Values estimated by a neural network for possibly hypothetical materials (not first-principles results).

We ran ML-r²SCAN on Sc6CoRh2 (Immm, No. 71) and found that its E_form is -0.50 eV atom⁻¹.

We ran ML-r²SCAN on ZnScN2 (P63mc, No. 186) and found that its E_form is -0.86 eV atom⁻¹.